Surrogate-model predictions for real and hypothetical materials (not calculations).

Calculations on intermetallic MnBe<sub>12</sub> (I4/mmm) with ML-DFT (r2SCAN) (remark: probably metallic, and in good metals electrons carry most of the heat) yield a minimum lattice thermal conductivity of 3.10 W/(m K).

With ML-r2SCAN shifted to the HSE06 gap, we obtain for Ca3(BSe3)2 (C2/m) a birefringence at long wavelengths of 0.28.

With ML-DFT (r2SCAN), we obtain for intermetallic Hf<sub>2</sub>Zn<sub>3</sub>In (P-3m1) a reflectance (650 nm) of 52.0 %.

Calculations on Sr<sub>6</sub>CdRu<sub>2</sub>O<sub>12</sub> (strontium cadmium ruthenium oxide) (C2/m) (300 K) with ML-DFT (r2SCAN) yield a lattice thermal conductivity of 2.03 W/(m K).

Calculations on ScPt2Co (I4/mmm) with ML-DFT (r2SCAN) yield a cohesive energy with spin-orbit coupling of 5.56 eV/atom.

Calculations on Be<sub>3</sub>ILi<sub>4</sub>O<sub>12</sub>P<sub>3</sub> (P-43n) with ML-DFT (r2SCAN) yield a strongest infrared line's intensity of 6375 km/mol.

Calculations on the AlSb(110) (F-43m)/ZrSe<sub>2</sub>(0001) (P-3m1) interface with ML-r2SCAN+rVV10 with HSE06 band edges yield a conduction offset (film less substrate) of 1.05 eV.

With ML-DFT (r2SCAN), we obtain for LaNiRuSi<sub>2</sub> (lanthanum nickel ruthenium silicide) (I4/m) an elastic constant (C33) of 180 GPa.

With ML-DFT (r2SCAN), we obtain for Ag<sub>8</sub>Al<sub>7</sub>BiCd<sub>16</sub>S<sub>32</sub> (I-42m) a hole polaron binding of 56 meV.

Calculations on Mg5In6Sn (P-6m2) with ML-DFT (r2SCAN) yield a reflectance (650 nm) of 87.5 %.

With ML-r2SCAN+rVV10, we obtain for Mg<sub>2</sub>Se<sub>3</sub> (magnesium selenide) (Immm) a vibrational free energy (200 K) of 5.5 meV/atom.

With ML-r2SCAN+U, we obtain for Br<sub>2</sub>CdF<sub>8</sub>FeK<sub>2</sub>Mo (P4/mmm) a density of 3.80 g/cm³.